Estimated by a model fitted to DFT

ML-estimated HSE predicts that antimony at the zinc position complexed with a gallium antisite on the oxygen site in indium gallium zinc oxide [P2/m] (an ordered alloy) (remark: shallow levels aren't counted) has a transition level below conduction band (+3/+2) of 1.92 eV.
surrogate HSE gives vanadium at an interstitial site complexed with a substitutional magnesium impurity in elemental silicon a binding energy (positive if they attract) (Mg_Si(-1) + vanadium_i(+2) → Mg_Si–vanadium_i(+1)) of 2.05 eV.
surrogate HSE predicts that magnesium at the tin position complexed with gallium at the tin position in rutile tin(IV) oxide [P42/mnm] (remark: shallow levels aren't counted) has a transition level above valence band (+1/0) of 0.35 eV.
surrogate HSE gives the oxygen self-interstitial complexed with nitrogen at the oxygen position in monoclinic zirconium oxide [P21/c] (remark: shallow levels aren't counted) a transition level above valence band (+2/+1) of 2.12 eV.
estimated HSE predicts that oxygen at the nitrogen position complexed with aluminum at the boron position in hexagonal boron nitride has a binding energy (positive if they attract) (Al_B(0) + O_N(0) → Al_B–O_N(0)) of 2.38 eV.
ML-estimated HSE predicts that strontium at the titanium position complexed with boron at the titanium position in anatase titanium(IV) oxide [I41/amd] has a binding energy (positive if they attract) (B_Ti(0) + Sr_Ti(0) → B_Ti–Sr_Ti(0)) of 1.57 eV.
ML-estimated HSE gives Sb on C's site next to a vacancy of Si in 4H-SiC [P63mc] (remark: shallow levels aren't counted) a transition level above valence band (+2/+1) of 0.42 eV.
surrogate r²SCAN gives vacancy-assisted diffusion of substitutional chlorine on oxygen sites in θ-aluminium oxide [C2/m] (charge state -1) a migration barrier of 4.71 eV.
surrogate HSE predicts that beryllium at an interstitial site complexed with calcium at the hafnium position in baddeleyite-type hafnium dioxide (remark: shallow levels aren't counted) has a transition level above valence band (+2/0) of 0.64 eV.
ML-predicted HSE gives yttrium at the indium position complexed with niobium at the indium position in cubic indium sesquioxide a binding energy (positive if they attract) (Fermi level at the conduction band's bottom) of 0.13 eV.
ML-HSE gives vacancy-assisted diffusion of substitutional nitrogen on oxygen sites in α-quartz silicon(IV) oxide [P3221] (charge state +3) a migration barrier of 3.44 eV.
ML-estimated HSE gives a missing hafnium atom complexed with indium at the hafnium position in ordered Hf0.5Zr0.5O2 [Pc] (an ordered alloy) a binding energy (positive if they attract) (between neutral defects) of 0.82 eV.
estimated HSE predicts that Sn on Zn's site next to interstitial Li in wurtzite ZnO [P63mc] has a binding energy (positive if they attract) (Sn_Zn(+2) + Li_i(+1) → Sn_Zn–Li_i(+3)) of -0.95 eV.
ML-estimated HSE gives carbon at an interstitial site complexed with hafnium at the gallium position in beta-gallia [C2/m] a binding energy (positive if they attract) (Hf_Ga(+1) + C_i(+2) → Hf_Ga–C_i(+3)) of -0.86 eV.
surrogate HSE predicts that Mg on Sc's site next to Re on Sc's site in cubic Sc2O3 [Ia-3] (remark: shallow levels aren't counted) has a transition level above valence band (+1/0) of 3.39 eV.
ML-estimated HSE gives potassium at an interstitial site complexed with hydrogen at an interstitial site in germanium (remark: shallow levels aren't counted) a transition level above valence band (+2/0) of 0.04 eV.
surrogate HSE gives titanium at the silicon position complexed with rhenium at the silicon position in sinoite (disilicon dinitride oxide) (remark: shallow levels aren't counted) a transition level above valence band (-1/-2) of 5.37 eV.
ML-predicted HSE predicts that silicon at the nitrogen position complexed with indium at the gallium position in gallium mononitride (remark: shallow levels aren't counted) has a transition level above valence band (+1/0) of 1.15 eV.
surrogate HSE predicts that a substitutional tellurium impurity complexed with a substitutional nitrogen impurity in cubic diamond (carbon) (remark: shallow levels aren't counted) has a transition level below conduction band (+3/+2) of 4.88 eV.
surrogate r²SCAN gives Pt migration by the vacancy mechanism in TiN [Fm-3m] (rock-salt, on N's site, paired with a vacancy of N) a migration barrier of 3.61 eV.